These calculated values have been blurred a little, so none is exact.

For a Ga atom occupying a Mg lattice site next to a Ga atom occupying a Mg lattice site in B1 MgO, the metastable (-1/-2) CTL below the CBM expected from approximate hybrid DFT (HSE06) is 0.42 eV.
When N on O's site next to P on Si's site in HfSiO4 (I41/amd) (remark: N_O–P_Si(-4) has rearranged away from the named sites; some electrons of N_O–P_Si(-4) may be the host's own; some electrons of P_Si(-3) may be the host's own) is treated with approximate hybrid DFT (HSE06), the pair binding energy (> 0 is attractive) for N_O^{-1} + P_Si^{-3} ⇌ (N_O-P_Si)^{-4} is -0.36 eV.
The approximate r2SCAN+rVV10 with HSE06 band edges electron barrier from WSi2N4 into MoS2 for MoS2 on WSi2N4 is -1.4 eV.
The approximate DFT (r2SCAN) migration barrier within the (0 0 1) plane for diffusion of Ta-site Ga via Ta vacancies in WC-type TaN (P-6m2) is 3.45 eV.
The approximate DFT (r2SCAN) (+1/0) CTL above the VBM for a La atom occupying a Hf lattice site next to a La atom occupying a Hf lattice site in ferroelectric orthorhombic HfO2 (remark: the host may rearrange around La_Hf–La_Hf(+1)) is about 0.35 eV.
Turning to the Si-for-Al or Si-for-Ga substitution at the heterointerface of AlN on (0001)-oriented GaN (2.85×10¹⁴/cm²), the approximate DFT (r2SCAN) E_rel (replacing Ga, GaN atomic layer 3, ref. main interface site) amounts to 0.0 eV.
We report the approximate hybrid DFT (HSE06) impurity energy at the interface relative to the Si interior for Li as an interstitial at the interface of Si0.5Ge0.5 on Si(001) (1.69×10¹⁴ per cm²) (remark: the alloy is an ordered stand-in) as -0.02 eV.
The value we adopt for the approximate hybrid DFT (HSE06) pair binding energy (> 0 is attractive) for neutral defects of a Cd atom occupying a Ga lattice site next to a Sc atom occupying a Ga lattice site in wurtzite GaN is 0.5 eV.
For the interfacial work of separation of P6_3/mmc Na3P(0001)/F-43m InP(111)B, approximate r2SCAN+rVV10 yields about 1.18 J m-2.
Evaluating the migration energy barrier along the [0 1 0] direction for N migration by the vacancy mechanism in Al2O3 (C2/m, θ-phase, on O's site, paired with a vacancy of O, charge +1) with approximate DFT (r2SCAN) gives 2.9 eV.
